Predictions of a model fitted to DFT for materials that may not exist.

ML-r²SCAN+rVV10 with HSE06 band edges run on monoclinic GeSb4S7 (P2_1/m), substitutional nitrogen impurity at the sulfur site (NS), in the growth that favours it most (remark: further charges may be stable) finished: formation energy with the Fermi level at midgap = 2.06 eV
ML-r²SCAN with HSE06 band edges run on Mg3CuPt8O16 (P1), Pt vacancy, in the growth that favours it most (remark: further charges may be stable) finished: formation energy with the Fermi level at midgap = 0.49 eV
ML-r²SCAN with HSE06 band edges run on tetragonal Al5InSb2P4 (P4/mmm), vacant aluminum site (VAl), in the growth that favours it most (remark: further charges may be stable) finished: formation energy with the Fermi level at midgap = 2.16 eV
ML-r²SCAN+rVV10 with HSE06 band edges run on orthorhombic Bi2Se2O (Pnma), vacant selenium site (VSe), in the growth that favours it most (remark: further charges may be stable) finished: formation energy with the Fermi level at midgap = 0.17 eV
ML-r²SCAN+rVV10 with HSE06 band edges run on orthorhombic NdOsO4 (Pna2_1), oxygen on the neodymium site (ONd), in the growth that favours it most (remark: further charges may be stable) finished: formation energy with the Fermi level at midgap = 3.84 eV
ML-r²SCAN with HSE06 band edges run on Cu2CdGeSe4 (I-42m), interstitial Ni, in the growth that favours it most (remark: further charges may be stable) finished: formation energy with the Fermi level at midgap = 1.64 eV
ML-r²SCAN+rVV10 with HSE06 band edges run on inverse perovskite Ba3GeO (Pnma), substitutional nitrogen impurity at the oxygen site (NO), in the growth that favours it most (remark: further charges may be stable) finished: formation energy with the Fermi level at midgap = 0.11 eV
ML-r²SCAN with HSE06 band edges run on tetragonal Ag2BeSiS4 (I-4), interstitial hydrogen (H_i), in the growth that favours it most (remark: further charges may be stable) finished: formation energy with the Fermi level at midgap = 1.97 eV